ML-r2SCAN predicts that Ti2Ta3V3O16 [No. 1] has a conduction-band effective mass of 7 m₀.
ML-HSE06, on the structure from r2SCAN+U gives BiCuOS [C2221] an ε∞ (HSE06) of 8.
ML-r2SCAN predicts that the (101) surface of Ba5Pd9Pt6 [C2/m] has a vacuum work function of 3.1 eV.
ML-r2SCAN predicts that EuGe [No. 59] has an unscreened plasma frequency of 1.9 eV.
ML-r2SCAN+D3 predicts that non-crystalline Ge–As–Se (6 at.% Ge, 46 at.% As and 48 at.% Se) (remark: a learned potential made the glass) has an energy of formation (E_form) of 0.0 eV per atom.
ML-r2SCAN+rVV10 with HSE06 band edges gives interstitial H in MgCdZn2Te4 [I-42m] (in the growth that favours it most) (remark: further charges may be stable) an energy of defect formation with the Fermi level at the gap centre of 2.0 eV.
ML-r2SCAN predicts that HoCoNiGeRh [No. 139] has a ρ(300 K) of 30 micro-ohm cm.
ML-r2SCAN with HSE06 band edges predicts that TiSb on AlN(000-1) (remark: this method failed a lab check) has a barrier height ΦBn of 1.9 eV.
ML-r2SCAN gives Sc4FePt [No. 15] an αV/3 at room temperature of 11 ×10⁻⁶ K⁻¹.
ML-GW (G0W0 from r2SCAN) gives Sc2Pd2InAl [No. 216] an estimated band gap of 0.2 eV.
ML-HSE06 gives a (203)-oriented surface of CaHfO3 [No. 62] (from the bulk band edges) a VBM depth below vacuum of 7.2 eV.
ML-r2SCAN predicts that amorphous Al2O3 with a MoSr metal gate (remark: a learned potential made the glass) has a work of adhesion Wad for rigid separation of 2.2 J/m2.
ML-r2SCAN+rVV10 with HSE06 band edges gives F-43m BAs(100) on P21/m ZrO3(001) a valence-band offset (BAs minus ZrO3) of 2.7 eV.
ML-r2SCAN predicts that a neutral O vacancy in K4NaCuO2S [P4/mmm] (O-rich) has a formation energy of 4.6 eV.
ML-r2SCAN with HSE06 band edges gives CuS2 on Ge(111) (remark: this method failed a lab check) a barrier height ΦBn of 0.4 eV.
ML-r2SCAN predicts that amorphous HfO2 with a crystalline MoAlC2 metal gate, with 7 O/nm² at the interface (remark: a learned potential made the glass; this method failed a lab check) has an effective metal work function of 4.2 eV.
ML-r2SCAN gives ScTaO4 [No. 12] an ε∞ of 4.1.
ML-r2SCAN gives Li8CeO6 [No. 148] a directionally averaged lattice thermal conductivity κl at room temperature for a monoisotopic composition (Peierls–Boltzmann equation, r2SCAN) of 3 W/(m·K).
ML-r2SCAN gives amorphous Si35Ge29B27Zr9 oxide (remark: a learned potential made the glass) a total dielectric constant (electronic + ionic) of 5.1.
ML-HSE06 predicts that GaAl4As5 [No. 36] has an estimated band gap of 2.2 eV.
ML-r2SCAN gives amorphous SiO2/HfO2 with an oxide layer of 75% Ca and 25% Lu (remark: a learned potential made the glass; this method failed a lab check; the HfO2 is largely crystalline) a threshold voltage shift ΔVth of -0.74 V.
ML-r2SCAN gives Co2MnO [No. 194] an E_f of -0.6 eV per atom.
ML-r2SCAN predicts that LaCu2Al [No. 166] has an E_f of -0.3 eV per atom.
ML-r2SCAN+rVV10 gives monolayer GeSe on Td-MoTe2 a work of adhesion W_adh for rigid separation of 0.3 J/m2.